Machine-learning estimates, not calculations

orthorhombic Cu3Sn(001) on top of hexagonal LiO(10-10) by ML-predicted r2SCAN+rVV10 (remark: this method failed a lab check: work of separation) -> work of separation (WoS) 0.49 J m-2